Learned estimates of DFT results for real and hypothetical materials (not calculations)

When 6H-SiC(0001) covered by YAu is calculated with ML-r2SCAN with HSE06 band edges (remark: this method failed a lab check), the electron barrier height is 1.15 eV.

When GaAs(100) covered by CuTe is calculated with ML-r2SCAN with HSE06 band edges (remark: this method failed a lab check), the electron barrier height is 0.76 eV.

We ran ML-r2SCAN with HSE06 band edges on PdGa on Ge(111) (remark: this method failed a lab check) and found that its electron barrier height is 0.65 eV.

We ran ML-r2SCAN with HSE06 band edges on 6H-SiC(0001) covered by VSn2 (remark: this method failed a lab check) and found that its electron barrier height is 0.79 eV.

When β-Ga2O3(001) covered by Ca2N is calculated with ML-r2SCAN with HSE06 band edges (remark: this method failed a lab check), the electron barrier height is -0.05 eV.

We ran ML-r2SCAN with HSE06 band edges on Si(100) covered by ScRe2 (remark: this method failed a lab check) and found that its electron barrier height is 0.27 eV.

We ran ML-r2SCAN with HSE06 band edges on N-terminated diamond(110) covered by Mo2N (remark: this method failed a lab check) and found that its electron barrier height is 2.68 eV.

We ran ML-r2SCAN with HSE06 band edges on c-BN(001) covered by NbC (remark: this method failed a lab check) and found that its electron barrier height is 2.82 eV.

When 6H-SiC(000-1) covered by PtBi is calculated with ML-r2SCAN with HSE06 band edges (remark: this method failed a lab check), the electron barrier height is 1.07 eV.

When diamond(100) covered by Pb is calculated with ML-r2SCAN with HSE06 band edges (remark: this method failed a lab check), the electron barrier height is 4.45 eV.

We ran ML-r2SCAN with HSE06 band edges on InAlAs2(001) covered by TaRh3 (remark: this method failed a lab check) and found that its electron barrier height is 0.66 eV.

When Ta3Au on β-Ga2O3(-201) is calculated with ML-r2SCAN with HSE06 band edges (remark: this method failed a lab check), the electron barrier height is -0.22 eV.

We ran ML-r2SCAN with HSE06 band edges on Ga2AsSb(110) covered by Cr3Ge (remark: this method failed a lab check) and found that its electron barrier height is 0.11 eV.

We ran ML-r2SCAN with HSE06 band edges on N-terminated diamond(100) covered by NbB (remark: this method failed a lab check) and found that its electron barrier height is 3.51 eV.

When Si(100) covered by NbRh3, with segregated Te is calculated with ML-r2SCAN with HSE06 band edges (remark: this method failed a lab check), the electron barrier height is 0.48 eV.

We ran ML-r2SCAN with HSE06 band edges on F-terminated diamond(100) covered by TaPt3 (remark: this method failed a lab check) and found that its electron barrier height is 1.25 eV.

We ran ML-r2SCAN with HSE06 band edges on AlGaN2(0001) covered by NbPtSi (remark: this method failed a lab check) and found that its electron barrier height is 1.70 eV.

When In2AsP(001) covered by TiPt8 is calculated with ML-r2SCAN with HSE06 band edges (remark: this method failed a lab check), the electron barrier height is 0.05 eV.

We ran ML-r2SCAN with HSE06 band edges on GaN(000-1) covered by CaAu5 (remark: this method failed a lab check) and found that its electron barrier height is 0.74 eV.

When N-terminated diamond(111) covered by NiSi2 is calculated with ML-r2SCAN with HSE06 band edges (remark: this method failed a lab check), the electron barrier height is 1.11 eV.

When AlGaSb2(110) covered by ZrPt3 is calculated with ML-r2SCAN with HSE06 band edges (remark: this method failed a lab check), the electron barrier height is 0.46 eV.

When Eu on Ge(001) is calculated with ML-r2SCAN with HSE06 band edges (remark: this method failed a lab check), the electron barrier height is 0.30 eV.

We ran ML-r2SCAN with HSE06 band edges on GaN(10-10) covered by CuS (remark: this method failed a lab check) and found that its electron barrier height is 1.32 eV.

When AlN(10-10) covered by Ca5Ge3 is calculated with ML-r2SCAN with HSE06 band edges (remark: this method failed a lab check), the electron barrier height is 2.53 eV.